These calculated values have been blurred a little, so none is exact

Compound & Symmetry & Case & Functional & Remark & Result \\
\hline
zinc-blende GaAs & - & Si_As substitution next to a tin atom occupying a gallium site & approximate HSE06 & - & binding energy of the pair in charge state 0 0.5 eV \\
diamond cubic Si & - & nearest-neighbor pair of substitutional B on the Si sublattice and an Al atom occupying a Si site & approximate HSE06 & Al_Si–B_Si(0) may not be converged & binding energy in the neutral charge state -0.22 eV \\
monoclinic ZrO2 & - & Ge on Zr's site next to Sc on Zr's site & approximate HSE06 & - & binding energy (positive if they attract) (Fermi level at the conduction band's bottom) 0.08 eV \\
wurtzite AlN & - & nearest-neighbor pair of a Sc_Al substitution and substitutional B on the Al sublattice & approximate HSE06 & - & stabilization energy of the pair in B_Al(0) + Sc_Al(0) + e⁻ → B_Al–Sc_Al(-1) 0.24 eV \\
α-quartz SiO2 & - & substitutional Ge on the Si site with Hf at a site normally held by Si as its nearest neighbour & approximate HSE06 & - & binding energy for all-neutral constituents 0.12 eV \\
4H-SiC & - & F_C substitutional defect and the B_C substitutional defect on neighbouring sites & approximate HSE06 & - & binding energy (positive if they attract) (between neutral defects) 2.68 eV \\
monoclinic HfO2 & P21/c & nearest-neighbor pair of substitutional Nb on the Hf sublattice and C substituting for O & approximate HSE06 & - & binding energy (positive if they attract) (C_O(-2) + Nb_Hf(+1) → C_O–Nb_Hf(-1)) 1.94 eV \\
cubic GaP & - & N substituting for P and N occupying one P site side by side & approximate HSE06 & - & pair binding energy at total charge 0 -0.02 eV \\
wurtzite GaN & - & Fe_Ga-V_N pair & approximate HSE06 & - & binding energy evaluated at the valence band's top 0.21 eV \\
α-Al2O3 & - & Ti_Al-Zr_Al complex & approximate HSE06 & - & stabilization energy of the pair in Ti_Al(+1) + Zr_Al(+1) → Ti_Al–Zr_Al(+2) -0.23 eV \\
diamond & - & Mg on C's site next to O on C's site & approximate HSE06 & - & pair binding energy (Mg_C(-1) + O_C(0) → Mg_C–O_C(-1)) 5.75 eV \\
Hf0.5Zr0.5O2 in hafnia's polar orthorhombic form, with Hf and Zr in alternate (001) planes & - & interstitial H atom and the Sr_Hf substitutional defect on neighbouring sites & approximate HSE06 & the host may rearrange around Sr_Hf–H_i(+1) & defect-pair binding energy for Sr_Hf(0) + H_i(+1) → Sr_Hf–H_i(+1) 0.42 eV \\